Machine-learning estimates, not calculations

| Formula | Theory | Remark | W<sub>sep</sub> [J m-2] |
|---|---|---|---|
| P63/mcm Zr5Si3(10-10) on P-4m2 AlInP2(112) [zincblende (110)] | ML-predicted r2SCAN+rVV10 | this method failed a lab check: work of separation | 2.54 |
| Fm-3m PtSn<sub>2</sub>(110) on top of Fm-3m ScS(100) | ML-predicted r2SCAN+rVV10 | - | 1.13 |
| P4/mmm MnPt(101) on top of P6<sub>3</sub>mc InN(11-20) | ML-predicted r2SCAN+rVV10 | this method failed a lab check: work of separation | 2.04 |
| R-3m PtTe(0001) on top of Pnma NiSi(001) | ML-predicted r2SCAN+rVV10 | - | 1.15 |
| P2<sub>1</sub>/m Pt<sub>6</sub>Si<sub>5</sub>(001) on top of I4<sub>1</sub>/amd ThSiO<sub>4</sub>(100) | ML-predicted r2SCAN+rVV10 | this method failed a lab check: work of separation | 1.52 |
| Fddd BaAu2P4(001) on R-3c InF3(01-12) | ML-predicted r2SCAN+rVV10 | - | 0.92 |
| Pm-3m YMg(110) on top of Fm-3m BaF<sub>2</sub>(110) | ML-predicted r2SCAN+rVV10 | this method failed a lab check: work of separation | 0.76 |
| Fd-3m YRh2(111) on P6322 Ni3N(0001) | ML-predicted r2SCAN+rVV10 | - | 3.88 |
| P-3m1 ZrTe2(0001) on P63/mmc V2AlC(0001) | ML-predicted r2SCAN+rVV10 | - | 1.91 |
| Fm-3m InTe(100) on Fm-3m Pt(110) | ML-predicted r2SCAN+rVV10 | - | 2.46 |
| Pm-3m FeCo(110) on top of Pm-3m ZrIr<sub>3</sub>(110) | ML-predicted r2SCAN+rVV10 | - | 5.02 |
| P6<sub>3</sub>/mmc Os(0001) on top of Fd-3m LuIr<sub>2</sub>(111) | ML-predicted r2SCAN+rVV10 | - | 5.32 |
| Cmcm CaAg(010) on P-6m2 NbN(10-11) | ML-predicted r2SCAN+rVV10 | - | 1.83 |
| Pm-3m MgAu(100) on top of Cc BiScO<sub>3</sub>(010) | ML-predicted r2SCAN+rVV10 | this method failed a lab check: work of separation | 2.25 |
| P6<sub>3</sub>/mmc Cd(10-10) on top of Fm-3m CrN(100) | ML-predicted r2SCAN+rVV10 | this method failed a lab check: work of separation | 0.99 |
| Pm-3m MgAu(110) on top of I4/mcm Mo<sub>5</sub>Si<sub>3</sub>(110) | ML-predicted r2SCAN+rVV10 | - | 2.56 |
| interface between Al(001) and Si<sub>2</sub>N<sub>2</sub>O(110) | ML-predicted r2SCAN+rVV10 | this method failed its lab check | 1.58 |
| Pnnm CrB<sub>4</sub>(101) on top of P-4m2 AlGaAs<sub>2</sub>(112) [zincblende (110)] | ML-predicted r2SCAN+rVV10 | this method failed a lab check: work of separation | 1.68 |
| I4/mcm Ni<sub>2</sub>B(110) on top of F-43m BeSe(110) | ML-predicted r2SCAN+rVV10 | this method failed a lab check: work of separation | 1.67 |
| P3<sub>1</sub>21 IrGe<sub>4</sub>(0001) on top of Pnma IrSi(010) | ML-predicted r2SCAN+rVV10 | - | 2.94 |
| I4<sub>1</sub>/amd ThSiO<sub>4</sub>(110) on top of 4H SiC(10-10) | ML-predicted r2SCAN+rVV10 | - | 1.5 |
| F-43m BeTe(111)B on I41/amd ZrSiO4(100) | ML-predicted r2SCAN+rVV10 | - | 0.84 |
| Pbcn V2C(110) on Cmcm HfGe2(010) | ML-predicted r2SCAN+rVV10 | - | 4.13 |
| Pnma BaBr2(001) on C2/c SnNb2O6(001) | ML-predicted r2SCAN+rVV10 | - | 0.6 |
| Pm-3m PaIr<sub>3</sub>(100) on top of C2/c Ba<sub>2</sub>ZnO<sub>3</sub>(001) | ML-predicted r2SCAN+rVV10 | this method failed a lab check: work of separation | 1.95 |
| I4<sub>1</sub>/amd Sn(101) on top of Pna2<sub>1</sub> ZnCl<sub>2</sub>(010) | ML-predicted r2SCAN+rVV10 | this method failed a lab check: work of separation | 0.47 |
| P2<sub>1</sub>3 RhSi(100) on top of I4/m Ti<sub>4</sub>O<sub>5</sub>(001) | ML-predicted r2SCAN+rVV10 | - | 2.37 |
| CoAl(110) on SiC(10−10) (4H structure) | ML-predicted r2SCAN+rVV10 | this method failed its lab check | 2.97 |
| I41/amd Sn(110) on I4/mcm BaTe2(101) | ML-predicted r2SCAN+rVV10 | this method failed a lab check: work of separation | 0.79 |
| Fd-3m YIr<sub>2</sub>(110) on top of Cmcm YGe(001) | ML-predicted r2SCAN+rVV10 | - | 3.09 |
| interface between Ce(111) and Ti-ended Ti<sub>2</sub>GaC(0001) | ML-predicted r2SCAN+rVV10 | this method has passed no lab check, and failed one on pairs that react | 3 |
| C2/m Hf<sub>2</sub>Te(100) on top of R-3c InF<sub>3</sub>(10-14) | ML-predicted r2SCAN+rVV10 | this method failed a lab check: work of separation | 1.99 |